| crystal | symmetry | functional | estimated energy gap [eV] |
|---|---|---|---|
| ordered Mg₀.₂₅Zn₀.₇₅O | No. 221 | ML-HSE06 | 2.99 |
| Sn4Ge4Se7O | P21 | ML-HSE06 | 1.14 |
| Ca₂Co₄SiC₄ | No. 140 | an ML model of an optimally tuned hybrid | 0.25 |
| Li₄Mn₈Fe₃AlO₁₆ | No. 115 | ML-HSE06 | 2.06 |
| C₃H₅BrCuN₃S | No. 14 | ML-DD-RSH-CAM with spin-orbit coupling | 5.33 |
| MgSn₃As₂Br₂ | No. 166 | ML-HSE06 | 0.14 |
| NaLaScTaO₆ | No. 30 | ML-PBE0 | 6.18 |
| Hf2NiPd3C | P-3m1 | ML-HSE06 | 0.00 |
| Y₂Be₂ZrO₇ | No. 113 | ML-DD-r2SCANH with spin-orbit coupling | 7.05 |
| Sr₂CrNpO₆ | No. 7 | ML-HSE06 | 2.98 |
| CaIn₃O₄(OH)₃·H₂O | No. 14 | ML-HSE06 | 4.04 |
| Ag₃VTe₄ | No. 215 | ML-HSE06 | 1.12 |